Approximate values from a learned model for materials that may not exist:

## In4Te3S3 (space group R3m)
ML-r2SCAN+rVV10 results
energy separation between the two highest valence bands: 0.016 eV

## BaBi$_{2}$Te$_{2}$Se$_{2}$ (space group Cccm)
ML-r2SCAN+rVV10 results
energy separation between the two highest valence bands: 0.177 eV

## Cs3TcSe4O12F4 (space group #14)
ML-r2SCAN+rVV10 results
energy separation between the two highest valence bands: 0.003 eV

## YAg5S4 (space group Immm)
ML-r²SCAN results
energy separation between the two highest valence bands: 0.115 eV

## LaF3 (space group P63/m)
ML-r²SCAN results
energy separation between the two highest valence bands: 0.004 eV

## HgGe(BO$_{3}$)$_{2}$ (space group R$\bar{3}$)
ML-r²SCAN results
energy separation between the two highest valence bands: 0.119 eV

## LiTl$_{2}$Rh$_{3}$F$_{12}$ (space group R$\bar{3}$m)
ML-r²SCAN results
energy separation between the two highest valence bands: 0.043 eV

## BaCaMgCuF$_{8}$ (space group I4$_{1}$/a)
ML-r²SCAN results
energy separation between the two highest valence bands: 0.002 eV

## GeSbAsSe (space group R3m)
ML-r2SCAN+rVV10 results
energy separation between the two highest valence bands: 0.966 eV

## NaNb3O8 (space group Cm)
ML-r²SCAN results
energy separation between the two highest valence bands: 0.156 eV

## KMnO4 (space group Pnma)
ML-r²SCAN results
energy separation between the two highest valence bands: 0.002 eV

## LiNb6O15F (space group Amm2)
ML-r²SCAN results
energy separation between the two highest valence bands: 0.040 eV

## HClO$_{3}$ (space group P2$_{1}$/c)
ML-r2SCAN+rVV10 results
energy separation between the two highest valence bands: 0.000 eV

## Tl$_{2}$PtMo$_{3}$O$_{12}$ (space group R$\bar{3}$m)
ML-r²SCAN results
energy separation between the two highest valence bands: 0.013 eV

## LuBiHgO4 (space group R3m)
ML-r²SCAN results
energy separation between the two highest valence bands: 0.281 eV

## Ca$_{2}$Te$_{2}$SO$_{10}$ (space group P1)
ML-r²SCAN results
energy separation between the two highest valence bands: 0.206 eV

## FrCuTiSe3 (space group P21/m)
ML-r2SCAN+rVV10 results
energy separation between the two highest valence bands: 0.281 eV

## Al$_{3}$InAg$_{4}$Ge$_{4}$Se$_{16}$ (space group P$\bar{1}$)
ML-r2SCAN+rVV10 results
energy separation between the two highest valence bands: 0.020 eV

## C$_{4}$H$_{10}$BaN$_{8}$S$_{6}$ (space group P$\bar{1}$)
ML-r2SCAN+rVV10 results
energy separation between the two highest valence bands: 0.013 eV

## NaH3F4 (space group R-3c)
ML-r²SCAN results
energy separation between the two highest valence bands: 0.000 eV

## Na2HoAs2W4IO19 (space group P-1)
ML-r²SCAN results
energy separation between the two highest valence bands: 0.029 eV

## SrSnO$_{2}$ (space group Pmc2$_{1}$)
ML-r2SCAN+rVV10 results
energy separation between the two highest valence bands: 0.253 eV

## BaGeSiS$_{4}$ (space group P2$_{1}$/m)
ML-r2SCAN+rVV10 results
energy separation between the two highest valence bands: 0.015 eV

## W2YBiO6 (space group R-3)
ML-r²SCAN results
energy separation between the two highest valence bands: 0.329 eV

## KZrS$_{2}$Cl (space group P2$_{1}$/m)
ML-r2SCAN+rVV10 results
energy separation between the two highest valence bands: 0.068 eV

## Ni$_{3}$H$_{22}$C$_{18}$O$_{4}$F$_{3}$ (space group P2$_{1}$3)
ML-r2SCAN+rVV10 results
energy separation between the two highest valence bands: 0.007 eV

## CaH$_{5}$C$_{6}$N$_{5}$O$_{4}$ (space group R$\bar{3}$m)
ML-r2SCAN+rVV10 results
energy separation between the two highest valence bands: 0.003 eV

## CsSr$_{2}$AuO$_{2}$ (space group Pnnm)
ML-r²SCAN results
energy separation between the two highest valence bands: 0.003 eV

## RbNa$_{2}$P (space group Pmmn)
ML-r2SCAN+rVV10 results
energy separation between the two highest valence bands: 0.007 eV

## KLiZrO$_{3}$ (space group Cmcm)
ML-r²SCAN results
energy separation between the two highest valence bands: 0.012 eV

## Li$_{3}$Ag$_{3}$Sb$_{2}$Te$_{6}$ (space group R3c)
ML-r²SCAN results
energy separation between the two highest valence bands: 0.146 eV

## Cd$_{2}$ZnSe$_{2}$S (space group Imm2)
ML-r²SCAN results
energy separation between the two highest valence bands: 0.005 eV